# Surrogate-model predictions for real and hypothetical materials (not calculations)

Mg2SbO5H in Pnma, no. 62 / ML-r²SCAN (remark: without LO-TO splitting) / ω_max(Γ): 3566 cm^-1
Mo16Al3TaSe32 in C2/c, no. 15 / ML-r²SCAN (remark: without LO-TO splitting) / ω_max(Γ): 364 cm^-1
Tl8Sn3GeCl24 in P-1 / ML-r2SCAN+rVV10 (remark: without LO-TO splitting) / ω_max(Γ): 356 cm^-1
Bi2In3Cd5I15 in C2/m, no. 12 / ML-r2SCAN+rVV10 (remark: without LO-TO splitting) / ω_max(Γ): 156 cm^-1
Mg2Sn2AsP3 in C2 / ML-r2SCAN+rVV10 (remark: without LO-TO splitting) / ω_max(Γ): 359 cm^-1
HfRb2F6 in P-3m1, no. 164 / ML-r²SCAN (remark: without LO-TO splitting) / ω_max(Γ): 581 cm^-1
In5Pr3O12 in P42_12, no. 90 / ML-r2SCANh (remark: without LO-TO splitting) / ω_max(Γ): 652 cm^-1
C3H10Cl2N2O4 in P-1, no. 2 / ML-r2SCAN+rVV10 (remark: without LO-TO splitting) / ω_max(Γ): 3562 cm^-1
AlI3O9 in P6_3, no. 173 / ML-r²SCAN (remark: without LO-TO splitting) / ω_max(Γ): 858 cm^-1
perovskite LaNiO3 in R-3c, no. 167 / ML-r2SCAN+U (remark: without LO-TO splitting) / ω_max(Γ): 588 cm^-1
AgSi in Imma, no. 74 / ML-r²SCAN (remark: without LO-TO splitting) / ω_max(Γ): 443 cm^-1
Au2BaSiSe4 in C222_1, no. 20 / ML-r2SCAN+rVV10 (remark: without LO-TO splitting) / ω_max(Γ): 413 cm^-1